Estimates for ideal, clean interfaces

| Compound | Functional | Work of separation per unit area [J m-2] |
|---|---|---|
| Ag₂BaS₂ (0001) (P-3m1) deposited on CaHBr (001) (P4/nmm) | surrogate r2SCAN+rVV10 | 0.4 |
| MoGe₂ (001) (Pnma) deposited on HfH₂ (101) (I4/mmm) | surrogate r2SCAN+rVV10 | 2.6 |